crystal, symmetry, functional, phonon-limited resistivity at 300 K [μΩ cm]
NiIrVS4, #74, ML-PBEsol with spin–orbit coupling, 111
Zr8O3P2, C2/m, ML-r2SCAN, 137